{"formula": "Ir₂LaV", "sg": "P4/mmm", "xc": "ML-DFT (r2SCAN)", "maximum plasma frequency [eV]": 4.55}
{"formula": "CoCu₄Mo₂Pd₇Ta₂", "sg": "P4/mmm", "xc": "ML-DFT (r2SCAN)", "maximum plasma frequency [eV]": 3.94}
{"formula": "Ca3La3Ge2Pd2", "sg": "Fmm2", "xc": "ML-DFT (r2SCAN)", "maximum plasma frequency [eV]": 1.89}
{"formula": "CsFe₄₂Hf₇Sc₇", "sg": "P2/m", "xc": "ML-DFT (r2SCAN)", "maximum plasma frequency [eV]": 3.13}
{"formula": "Bi₈La₇Sr₇", "sg": "P3̄m1", "xc": "ML-r2SCAN+rVV10", "maximum plasma frequency [eV]": 1.58}
{"formula": "Fe₈Ir", "sg": "I4/mmm", "xc": "ML-DFT (r2SCAN)", "maximum plasma frequency [eV]": 5.39}
{"formula": "Al₃Cu₁₃", "sg": "Amm2", "xc": "ML-DFT (r2SCAN)", "maximum plasma frequency [eV]": 7.73}
{"formula": "Al₄Pd₁₅Si", "sg": "P4/mmm", "xc": "ML-DFT (r2SCAN)", "maximum plasma frequency [eV]": 4.22}
{"formula": "B₄Ca₂Mn₃Rh₇Te₁₂", "sg": "P4̄m2", "xc": "ML-r2SCAN+rVV10", "maximum plasma frequency [eV]": 1.79}
{"formula": "Mg₆NiSn₂", "sg": "P6̄2m", "xc": "ML-DFT (r2SCAN)", "maximum plasma frequency [eV]": 5.81}
{"formula": "CuNZr₂", "sg": "Cmcm", "xc": "ML-DFT (r2SCAN)", "maximum plasma frequency [eV]": 3.84}
{"formula": "Ag₂InSe₆Sn₃", "sg": "C2/m", "xc": "ML-DFT (r2SCAN)", "maximum plasma frequency [eV]": 3.17}
{"formula": "B₇Mn₃V", "sg": "Cmcm", "xc": "ML-DFT (r2SCAN)", "maximum plasma frequency [eV]": 2.73}
{"formula": "MgRhZn₂", "sg": "P2₁/c", "xc": "ML-DFT (r2SCAN)", "maximum plasma frequency [eV]": 4.89}
{"formula": "Al₃Ga₆La₂", "sg": "P6̄2m", "xc": "ML-DFT (r2SCAN)", "maximum plasma frequency [eV]": 3.84}
{"formula": "CFePY", "sg": "P4/nmm", "xc": "ML-DFT (r2SCAN)", "maximum plasma frequency [eV]": 3.04}